Task: estimate the ML-r2SCAN+rVV10 result for non-crystalline SiAlBOxNy (Si:Al:B = 61:32:7, O:N = 51:49) (remark: a learned potential made the glass).
Answer: Young's modulus E 166 GPa

Q: What does ML-r2SCAN+rVV10 with HSE06 band edges give for I4mm BaSrTi2O6(110) [perovskite (100)] on Cm InGa3N4(010) [wurtzite (11-20)], fit 2?
A: The valence-band offset (film minus the substrate) is -1.3 eV.

Q: What does ML-r2SCAN give for non-crystalline Al0.62Si0.27Ti0.11O1.69 (remark: a learned potential made the glass)?
A: The formation energy is -3.1 eV per atom.

Q: What does ML-r2SCAN give for a Mg3Be gate electrode on ZrO2 (remark: a learned potential made the glass; this method failed a lab check)?
A: The eWF is 3.6 eV.

Task: estimate the ML-r2SCAN+rVV10 result for a (11-1) slab of K2GaScS4 (P2/c).
Answer: E_vac − E_VBM 4.9 eV

Task: estimate the ML-HSE06 result for Ba3In3TaSi2O14 (P321).
Answer: predicted band gap 4.7 eV

Task: estimate the ML-r2SCAN+rVV10 result for orthorhombic In4Se3(010) covered by L12 ScRh3(111) (remark: this method failed a lab check).
Answer: interface separation energy 1.7 J m⁻²

Task: estimate the ML model of a dielectric-dependent hybrid+SOC result for the PbHfO3/SrTiO3 heterojunction grown on GdScO3(001) (remark: this method failed a lab check).
Answer: conduction-band offset (second layer minus the first layer) -0.4 eV

Q: What does ML-DD-RSH-CAM give for P vacancy in MnSnAsP (I212121) (remark: further charges may be stable)?
A: The trap level Et − Ev (0/-) is 0.8 eV.

Q: What does ML-HSE06 give for Be(C2H7ON4)(PO4) (P21/c)?
A: The predicted band gap is 6.6 eV.

Q: What does ML-r2SCAN give for Sr3SnS4 (R-3m)?
A: The r2SCAN-calculated ε_inf is 5.8.

Q: What does ML-r2SCAN give for the (10-13) surface of CaSc2 (P63/mmc)?
A: The surface energy σ is 0.9 J m⁻².

Q: What does ML-r2SCAN give for Ho5Al6Re2Mo9O48 (Imm2) (remark: without LO-TO splitting)?
A: The highest phonon wavenumber at q = 0 (without LO–TO splitting) is 959 cm^-1.

Task: estimate the ML-r2SCANh result for CuAu2O4 (I41/a).
Answer: optical dielectric constant 7.1

Task: estimate the ML-r2SCAN+rVV10 with HSE06 band edges result for monolayer PtS2 on Zn(10-10) (remark: this method failed a lab check).
Answer: barrier height ΦBn 0.8 eV

Q: What does ML-r2SCAN give for the a-SiO2/a-HfO2 heterostructure with a ternary oxide interlayer of 75 cation% Eu and 25 cation% Tc (remark: a learned potential made the glass; this method failed a lab check; the HfO2 is largely crystalline)?
A: The ΔVT is -0.37 V.

Q: What does ML-HSE06+SOC give for the In0.6875Ga0.3125As0.5625P0.4375/GaP0.875As0.125 heterojunction grown on Al0.25Ga0.75P(110) (remark: this method failed a lab check)?
A: The valence-band offset (first layer minus the second layer) is 0.7 eV.

Q: What does ML-r2SCAN give for Bi2Si2O7 (Pmn21)?
A: The conduction-band effective mass is 0.7 m_0.

Task: estimate the ML-r2SCAN result for Ba2Mo3Ge (Pmm2).
Answer: shear modulus of elasticity 21 GPa

Task: estimate the ML-HSE06 result for Ca2RuC6 (R-3m).
Answer: predicted band gap 1.2 eV

Task: estimate the ML-r2SCAN result for amorphous Mg53As37Al10 oxide (remark: a learned potential made the glass).
Answer: predicted band gap including tail states 3.6 eV

Q: What does ML-r2SCAN+rVV10 give for CoNb3Se8 (P63/m)?
A: The bulk modulus B0 is 40 GPa.

Task: estimate the ML-r2SCAN+rVV10 result for Fm-3m Rb2S(110) on Fm-3m Co(111) (remark: this method failed a lab check).
Answer: interface separation energy 1.1 J m⁻²

Task: estimate the ML-r2SCAN result for AlTi2TaN4 (P63/mmc).
Answer: shear modulus of elasticity 186 GPa

Task: estimate the ML-r2SCAN result for La3AlSe6 (Fddd).
Answer: average LTC at 300 K excluding isotope scattering, from r2SCAN Boltzmann transport calculations 1.2 W/(m·K)

Q: What does ML-r2SCAN give for Sr2Au (Pnnm)?
A: The bulk modulus B0 is 23 GPa.

Q: What does ML-r2SCAN+U give for BaFeRuO5 (C2/c) (remark: without LO-TO splitting)?
A: The highest phonon wavenumber at q = 0 (without LO–TO splitting) is 770 cm^-1.

Q: What does ML-r2SCAN give for a (110) slab of Al2GeS (I-42d)?
A: The E_vac − E_VBM is 5.2 eV.

Q: What does ML-r2SCAN give for the Pt_Ge–Ge_Pt double antisite in Si2SnGePt4 (I4/mmm) (charge: 0)?
A: The energy cost of swapping two nearby atoms is 1.7 eV.

Task: estimate the ML-HSE06 result for Sb5O7Cl (Pnn2).
Answer: formation energy per atom -1.3 eV per atom

Task: estimate the ML-HSE06 result for an oxygen interstitial (O_i) in BaGeO3 (P63cm) (remark: further charges may be stable).
Answer: trap level Et − Ev (0/-) 2.8 eV

Q: What does ML-r2SCAN with HSE06 band edges give for a cesium interstitial (Cs_i) in CsLaGe (Pnma) (remark: further charges may be stable)?
A: The trap level Et − Ev (+/0) is 0.8 eV.